Values estimated by a neural network for materials that may not exist:

compound  symmetry  functional  K_0 [GPa]
Cr2V4O13  P21/c  ML-r²SCAN+U  49.3
BaHgCr2O8  R-3  ML-r²SCAN  49.1
Ti5TaGe2  P-4m2  ML-r²SCAN  141
SrMg3Au2  P6/mmm  ML-r²SCAN  54
La6CoSn2O14  P3  ML-r²SCAN  116
Y6Cr7W7N  P-3m1  ML-r²SCAN  119
Ta11PdSi24  Pmm2  ML-r²SCAN  185
La2IrAu3Ga4  P4mm  ML-r²SCAN  108
Sr2Mg2Pt  C2/c  ML-r²SCAN  33.0
CrAl5  I-43m  ML-r²SCAN+rVV10  93
RhSnSbO6  P4_2nm  ML-r²SCAN+U  223
Sc2B3N5  P21  ML-r²SCAN  191